Surrogate-model predictions for materials that may not exist (not simulated directly)

CdMgS2 (Pmn2_1) by ML-r2SCAN+rVV10 and r2SCAN → integrated molar absorption coefficient of the strongest IR band 309 km/mol
LiCrF4 (P2_1/c) by ML-r2SCAN+U and HSE06 → integrated molar absorption coefficient of the strongest IR band 455 km/mol
Be2V2O7 (C2/m) by ML-r²SCAN → integrated molar absorption coefficient of the strongest IR band 4541 km/mol
La2AgCuO2S2 (P-4m2) by ML-r²SCAN → integrated molar absorption coefficient of the strongest IR band 2749 km/mol
CaBeB2O5 (P21/c) by ML-r²SCAN → integrated molar absorption coefficient of the strongest IR band 1214 km/mol
Sn2S2O7 (Cm) by ML-r²SCAN → integrated molar absorption coefficient of the strongest IR band 1669 km/mol
Ba2TbTaO6 (C222_1) by ML-r²SCAN → integrated molar absorption coefficient of the strongest IR band 1564 km/mol
ScSiTe3 (P-31m) by ML-r2SCAN+rVV10 and r2SCAN → integrated molar absorption coefficient of the strongest IR band 753 km/mol
Ag2AlF5 (Immm) by ML-r²SCAN → integrated molar absorption coefficient of the strongest IR band 541 km/mol
BaGdAgTe2S (Cmcm) by ML-r2SCAN+rVV10 and r2SCAN → integrated molar absorption coefficient of the strongest IR band 361 km/mol
Rb2CuF3 (Pnma) by ML-r2SCAN+rVV10 and r2SCAN → integrated molar absorption coefficient of the strongest IR band 167 km/mol
Mn4B2Se6O25 (P-3) by ML-r2SCAN+U and HSE06 → integrated molar absorption coefficient of the strongest IR band 5003 km/mol
SrGa2As2O7 (R32) by ML-r²SCAN → integrated molar absorption coefficient of the strongest IR band 2306 km/mol
Sr4Mn3O10 (Cmce) by ML-r2SCAN+U and HSE06 → integrated molar absorption coefficient of the strongest IR band 2301 km/mol
RaHfO3 (Pnma) by ML-r²SCAN → integrated molar absorption coefficient of the strongest IR band 1096 km/mol
Cd3Mg2Co(CO3)6 (P-1) by ML-r2SCAN+U and HSE06 → integrated molar absorption coefficient of the strongest IR band 7669 km/mol
Sn2P2O6 (Pc) by ML-r2SCAN+rVV10 and r2SCAN → integrated molar absorption coefficient of the strongest IR band 1074 km/mol
Mg3Te2S (Cc) by ML-r2SCAN+rVV10 and r2SCAN → integrated molar absorption coefficient of the strongest IR band 357 km/mol
SnIrO3 (R-3) by ML-r2SCAN+rVV10 and r2SCAN → integrated molar absorption coefficient of the strongest IR band 1508 km/mol
Ba4Mn3O10 (Cmce) by ML-r2SCAN+U and HSE06 → integrated molar absorption coefficient of the strongest IR band 2462 km/mol
GeSO3 (P2_1/m) by ML-r²SCAN → integrated molar absorption coefficient of the strongest IR band 1072 km/mol
MgGe2BiAs3O14 (P2_1/c) by ML-r²SCAN → integrated molar absorption coefficient of the strongest IR band 2166 km/mol
Al7In4BN12 (Pma2) by ML-r²SCAN → integrated molar absorption coefficient of the strongest IR band 3294 km/mol
PrTiCuO5 (P-1) by ML-r2SCAN+U and HSE06 → integrated molar absorption coefficient of the strongest IR band 1675 km/mol
CaTl2BiHBr6 (Pm) by ML-r2SCAN+rVV10 and r2SCAN → integrated molar absorption coefficient of the strongest IR band 670 km/mol
Ag2WSe2S2 (P31m) by ML-r2SCAN+rVV10 and r2SCAN → integrated molar absorption coefficient of the strongest IR band 216 km/mol
RaSr3Si7P14 (P-1) by ML-r2SCAN+rVV10 and r2SCAN → integrated molar absorption coefficient of the strongest IR band 1116 km/mol
SrAg2ZrF8 (I-4) by ML-r²SCAN → integrated molar absorption coefficient of the strongest IR band 1064 km/mol
Sr2InSbO6 (Pnnm) by ML-r²SCAN → integrated molar absorption coefficient of the strongest IR band 877 km/mol
V2Cr2Si4Pb4W2O23 (C2/m) by ML-r2SCAN+U and HSE06 → integrated molar absorption coefficient of the strongest IR band 4190 km/mol
BaMgB8O14 (Pmn2_1) by ML-r²SCAN → integrated molar absorption coefficient of the strongest IR band 2768 km/mol
Au3PS3 (R3c) by ML-r²SCAN → integrated molar absorption coefficient of the strongest IR band 281 km/mol